Machine-learning estimates, not calculations

## monoclinic HfO2 in P21/c, 1NN complex of Hf on the O sublattice with P substituting for Hf
ML-predicted HSE06 results
fixed-charge binding energy (q = +7): 0.65 eV

## 4H-carborundum in P63mc, no. 186, complex of a substitutional magnesium impurity at the carbon site and a substitutional vanadium impurity at the silicon site
surrogate DFT-HSE06 results
pair binding energy (Mg_C[-2] + vanadium_Si[0] → (Mg_C-vanadium_Si)[-2], > 0 is attractive): 0.96 eV

## alpha-Al2O3 in R-3c, interstitial H next to interstitial Ni
ML-estimated HSE06 results
remark: shallow levels aren't counted
+1/-1 level, VBM-referenced: 5.6 eV